The following values are all machine-learning estimates of the named functional's results, rather than calculations or measurements. Some random noise has been added.

According to estimated HSE06, the defect-pair binding energy for an extra Ta atom between lattice sites in the first coordination shell of the W_i defect in HfZrO4 (Pc) (remark: all defects neutral) equals 1.0 eV.
In this work, the binding energy (drop in energy from two distant neutral defects to one neutral pair) for substitutional Ta on the Mo site directly beside the O interstitial in bulk 2H-MoS2 at the estimated HSE06 level is about 0.2 eV.
System: the nearest-neighbour pair of substitutional Br on the C site and an interstitial Ag atom in C (remark: all defects neutral); functional: estimated HSE06; defect-defect binding energy: about 1.8 eV.
Next is the nearest-neighbour pair of Hf at an interstitial site and a substitutional Ga atom in C, where estimated HSE06 puts the pair stabilization energy (energy saved by combining two neutral defects into a neutral complex) at 5.66 eV.
This section concerns interstitial O paired with the Co interstitial at nearest-neighbour distance in HfO2 (Pca21), whose binding energy (cost of moving the two defects far apart, all species neutral) in estimated HSE06 is 2.1 eV.
Next is a single C atom replacing O in the first coordination shell of interstitial vanadium in SnO2 (P42/mnm), where estimated HSE06 puts the binding energy (drop in energy from two distant neutral defects to one neutral pair) at 4.51 eV.
Within estimated HSE06, the binding energy (energy released when two neutral defects form a neutral pair) for polar orthorhombic HfO2 containing a single Co interstitial and Ag at a site normally held by Hf as nearest neighbours comes to about 6.1 eV.
